About these data: all values are estimated by a machine-learned model of the named method and are neither calculated nor measured. Some random noise has been added.

The dopant segregation energy (best interface site relative to the semiconductor interior, negative if the interface is preferred) for the N interstitial at the boundary between SiGe(110) and a film of W (remark: an idealized interface), according to surrogate r2SCAN, is -1.6 eV.
This section concerns an extra Cu atom between lattice sites sitting between the amorphous Y0.8Ta0.2O1.7 film and the SiGe3(001) surface (remark: an idealized interface; a learned potential made the glass), whose bulk-to-interface transfer energy (dopant energy at the best interface site minus that in the semiconductor) in surrogate r2SCAN is -0.6 eV.
Question: For the Ag_i defect at the interface of IrGe on Ge(110) (remark: an idealized interface), what is the segregation energy (minimum dopant energy over interface sites minus its energy within the semiconductor) in surrogate r2SCAN? Answer: -2.2 eV.
In the surrogate r2SCAN description of the PtSi (MnP type)/SiGe(110) interface with Sc at an interstitial site (remark: an idealized interface), the segregation energy (negative when the best interface site is more stable than a site inside the semiconductor) is about -2.97 eV.
In this work, the interface segregation energy for an interstitial Pd atom at the junction of MgGa2 and Si(111) (remark: an idealized interface) at the surrogate r2SCAN level is -2.3 eV.
For reference, the surrogate r2SCAN dopant segregation energy (positive if the dopant prefers the semiconductor interior to every interface site) for one Pd atom in an interstitial position in the interfacial region of Sc3Si5 (AlB2 type with ordered vacancies)/SiGe(001) (remark: an idealized interface) is -2.00 eV.
The surrogate r2SCAN interface segregation energy (lowest-energy interface site minus semiconductor bulk site) for the Te_Si substitutional defect at the Si(001) face beneath a layer of Ni2In3 (relaxed from COD 1538148) (remark: an idealized interface) is about -1.46 eV.
The surrogate r2SCAN functional places the energy of segregation (dopant at the optimal interface site minus dopant in the semiconductor) for one Fe atom in an interstitial position at the plane of contact between Cr3Si (A15) and Si(110) (remark: an idealized interface) at -2.7 eV.
The table lists the surrogate r2SCAN segregation energy per dopant atom for Se occupying one Si site at the plane of contact between TaS2 and Si(001) (remark: an idealized interface) as about -1.12 eV.
The entry for substitutional Sn placed at the Ru-on-Si(110) interface (remark: an idealized interface) records the surrogate r2SCAN solute segregation energy (energy with the dopant at its preferred interface site less that with it in the semiconductor) as -0.6 eV.
In the case of the Se-on-Si substitution in the interfacial region of amorphous Y0.6B0.4O1.5/Si(001) (remark: an idealized interface; a learned potential made the glass), the bulk-to-interface segregation energy from surrogate r2SCAN is about -1.5 eV.
Turning to a single Ag interstitial sitting between the NiSi film and the Ge(110) surface (remark: an idealized interface), the surrogate r2SCAN dopant segregation energy amounts to about -2.5 eV.
Evaluating the interfacial dopant segregation energy for the TiSi2/SiGe(110) interface with the Sn_Si substitutional defect (remark: an idealized interface) with surrogate r2SCAN gives about -0.30 eV.
Based on surrogate r2SCAN, the interface segregation energy for Pd at an interstitial site at an interface site in the CoSi2/Si(110) stack (remark: an idealized interface) is estimated at about -1.3 eV.
Method: surrogate r2SCAN; property: dopant segregation energy (positive if the dopant prefers the semiconductor interior to every interface site); structure: an interface between Ca5Ge3 and Si(001) containing a single Mo interstitial (remark: an idealized interface); value: -1.86 eV.
With the surrogate r2SCAN functional, the segregation energy (final minus initial energy as the dopant leaves the semiconductor interior for the best interface site) for Al occupying one Si site at the interface of SiGe(110) with an overlayer of Mo3Si (remark: an idealized interface) works out to -0.84 eV.
Next is interstitial Ta at the interface that Si(111) forms with NiGe (remark: an idealized interface), where surrogate r2SCAN puts the bulk-to-interface transfer energy (dopant energy at the best interface site minus that in the semiconductor) at -2.24 eV.
This section concerns a single Cu interstitial at the interface that Si(111) forms with TiC (remark: an idealized interface), whose segregation energy (dopant energy at the best interface site minus that inside the semiconductor) in surrogate r2SCAN is -1.7 eV.
